Machine-learning estimates, not calculations

Crystal & Space group & System & Theory & Migration barrier [eV] \\
\hline
Y3Al5O12 & Ia-3d & Ca_i in the +2 charge state, garnet & ML-predicted r2SCAN & 0.89 \\